Estimates, from a fitted model

Columns: ML-estimated formation enthalpy [eV per atom]; ML-estimated Debye temperature [K]; ML-estimated thermal conductivity [W/(m K)]
Cs3.6K20.4Si136: -0.08 468 12.9
Cl0.3Ge0.7: -0.41 235 2.28
S2As2O11: -1.39 483 7.2
monoclinic NiH6SeO7 (Cc, monoclinic): -1.03 391 1.75
Rb2Mn3Be2B2O9: -2.47 442 2.35
Li2SrO2: -2.45 550 6.4
Cr3Ga5: -0.12 335 3.51
Mo0.81Sc0.0272Ho0.0068B2: -0.43 808 43.8
K10GeC6O16: -1.88 308 1.14
SrH2O2: -2.01 337 8.1
Cu2SGa: -0.37 285 24.8
CeTe5: -0.75 160 8.1
BaSiS3: -1.65 238 1.03
TaCl2As: -1.03 178 3.38
MoGe (P-6m2): -0.21 496 20.7
GaLa3Li3N5: -1.10 412 2.40
FeAu7: 0.05 160 34.9
Hg2Li3: -0.36 181 39.5
monoclinic MnSr2Cl6 (C2/m, monoclinic): -2.42 229 1.05
Ba7ZrV9O31: -2.90 317 1.83
AsCl2N: -0.28 154 1.57
Eu3As5O12: -2.24 295 2.97
RhFe3Li3F15: -2.59 411 2.38
TlTcO4: -1.34 164 1.27